formula & space group & method & E$_{coh}$ with spin-orbit coupling [eV per atom] \\
\hline
Ca3Mg3Te2Se6S6 & P3m1 & ML-r2SCAN+rVV10 & 3.77 \\
IrMo$_{7}$V$_{6}$ & R-3 & ML-r²SCAN & 5.47 \\